Fm-3m K2O(110) on Fd-3m Si(110), fit 2
functional: ML-r²SCAN+rVV10 with HSE06 band edges
valence offset (film less substrate): -2.04 eV

film of cubic CdS (110) on MgSb₂O₆ (101)
functional: ML-r²SCAN+rVV10 with HSE06 band edges
valence offset (film less substrate): 1.64 eV

film of K₃AuO (110) on hexagonal MoTe₂ (0001), lattice match 2
functional: ML-r²SCAN+rVV10 with HSE06 band edges
valence offset (film less substrate): 0.48 eV

film of NaCl (100) on BiO₂ (100)
functional: ML-r²SCAN+rVV10 with HSE06 band edges
valence offset (film less substrate): -0.58 eV

film of TiCoSb (100) on hexagonal MoS₂ (0001)
functional: ML-r²SCAN+rVV10 with HSE06 band edges
valence offset (film less substrate): 0.15 eV

film of GaPO₄ (0001) on Tm₂O₃ (110)
functional: ML-r²SCAN+rVV10 with HSE06 band edges
remark: 4f levels left out
valence offset (film less substrate): -1.29 eV

film of CaZnF₄ (101) on BaBr₂ (101)
functional: ML-r²SCAN+rVV10 with HSE06 band edges
valence offset (film less substrate): -2.69 eV

film of NaF (100) on In₂S₃ (001)
functional: ML-r²SCAN+rVV10 with HSE06 band edges
valence offset (film less substrate): -3.50 eV

P41212 SiO2(100) on P4/nmm ThOTe(001)
functional: ML-r²SCAN+rVV10 with HSE06 band edges
valence offset (film less substrate): -3.51 eV

Pmc21 AlGaN2(110) [wurtzite (10-10)] on Fm-3m Na2O(111)
functional: ML-r²SCAN+rVV10 with HSE06 band edges
valence offset (film less substrate): 0.12 eV

film of HfO₂ (011) (Pbca) on MgSb₂O₆ (100)
functional: ML-r²SCAN+rVV10 with HSE06 band edges
valence offset (film less substrate): 0.55 eV

film of BeSiN₂ (010) on CuInSe₂ (110)
functional: ML-r²SCAN+rVV10 with HSE06 band edges
valence offset (film less substrate): -2.03 eV

film of AuI (001) on rhombohedral Al₂O₃ (0001)
functional: ML-r²SCAN+rVV10 with HSE06 band edges
valence offset (film less substrate): 1.74 eV

film of cubic CdS (110) on La₄Ti₃O₁₂ (101̄4)
functional: ML-r²SCAN+rVV10 with HSE06 band edges
valence offset (film less substrate): 1.12 eV

film of ZnSe (110) on Rb₂TeCl₆ (110)
functional: ML-r²SCAN+rVV10 with HSE06 band edges
valence offset (film less substrate): 1.67 eV

film of GaAs (100) on ZnGa₂O₄ (100)
functional: ML-r²SCAN+rVV10 with HSE06 band edges
valence offset (film less substrate): 3.39 eV

film of MgAl₂C₂ (101̄1) on CaPtO₃ (001)
functional: ML-r²SCAN+rVV10 with HSE06 band edges
valence offset (film less substrate): 1.64 eV

film of Ga₂Te₅ (101) on cubic ZnS (100)
functional: ML-r²SCAN+rVV10 with HSE06 band edges
valence offset (film less substrate): 0.72 eV

film of NaCl (100) on K₂PdCl₄ (100)
functional: ML-r²SCAN+rVV10 with HSE06 band edges
valence offset (film less substrate): -1.39 eV

film of KCl (100) on MgGeAs₂ (110), lattice match 2
functional: ML-r²SCAN+rVV10 with HSE06 band edges
valence offset (film less substrate): -3.20 eV

film of CuAlSe₂ (101) on SnSb₂Te₄ (0001)
functional: ML-r²SCAN+rVV10 with HSE06 band edges
valence offset (film less substrate): -0.70 eV

film of AlN (112̄0) on In₂Ge₂O₇ (010)
functional: ML-r²SCAN+rVV10 with HSE06 band edges
valence offset (film less substrate): 1.65 eV

film of cubic SrZrO₃ (110) on K₂S (110)
functional: ML-r²SCAN+rVV10 with HSE06 band edges
valence offset (film less substrate): -1.12 eV

film of SrO₂ (001) on cubic CdSe (100)
functional: ML-r²SCAN+rVV10 with HSE06 band edges
valence offset (film less substrate): -0.85 eV

film of monoclinic HfZrO₄ (001) [ferroelectric hafnia (100)] on BaMg₂Bi₂ (0001), lattice match 2
functional: ML-r²SCAN+rVV10 with HSE06 band edges
valence offset (film less substrate): -4.94 eV

P42/mnm MgSb2O6(001) on R-3m RbYS2(0001)
functional: ML-r²SCAN+rVV10 with HSE06 band edges
valence offset (film less substrate): -2.43 eV

film of TmN (100) on MgB₄ (101)
functional: ML-r²SCAN+rVV10 with HSE06 band edges
remark: 4f levels left out
valence offset (film less substrate): -1.43 eV

P4/nmm BiOI(001) on I-42d CuAlTe2(001)
functional: ML-r²SCAN+rVV10 with HSE06 band edges
valence offset (film less substrate): -0.89 eV

film of PdSe₂ (001) on SrS₂ (112)
functional: ML-r²SCAN+rVV10 with HSE06 band edges
valence offset (film less substrate): -0.01 eV

film of Cu₂HgSiSe₄ (010) on SrN₆ (113)
functional: ML-r²SCAN+rVV10 with HSE06 band edges
valence offset (film less substrate): 1.89 eV

P21/c HfO2(11-1) on P-3m1 MgO2H2(0001)
functional: ML-r²SCAN+rVV10 with HSE06 band edges
valence offset (film less substrate): -0.88 eV

film of SrWO₄ (101) on PrOBr (001)
functional: ML-r²SCAN+rVV10 with HSE06 band edges
remark: 4f levels left out
valence offset (film less substrate): 0.83 eV